Neural-network predictions for known or invented materials

Compound; Space group; Theory; Result
tetragonal SrRuMnB2; I-4m2; ML-r²SCAN; lowest plasmon 13 eV
tetragonal Ir5Zn4Sn; P4/mmm; ML-r²SCAN; interband ε2 (1.25 eV) 15